| compound | space group | system | theory | γ_surf [J m⁻²] |
|---|---|---|---|---|
| AlSc2Zn5 (111) surface | Amm2, no. 38 | - | ML-r2SCAN meta-GGA | 1.36 |
| BO3Y (30-31) surface | P63/m, no. 176 | - | ML-r2SCAN meta-GGA | 1.00 |
| BeCdO2 (210) surface | P212121, no. 19 | - | ML-r2SCAN meta-GGA | 1.02 |
| MgRh2In2 | P4/mbm | (110) surface | ML-DFT (PBEsol) | 1.30 |
| CuRu (11-1) surface | R-3m, no. 166 | - | ML-r2SCAN meta-GGA | 2.25 |
| GaRu2Y2 (001) surface | Immm, no. 71 | - | ML-r2SCAN meta-GGA | 1.31 |
| La2RuZn6 (111) surface | C2/m, no. 12 | - | ML-r2SCAN meta-GGA | 1.05 |
| CeGeTi (110) surface | P4/nmm, no. 129 | - | ML-r2SCAN meta-GGA | 1.27 |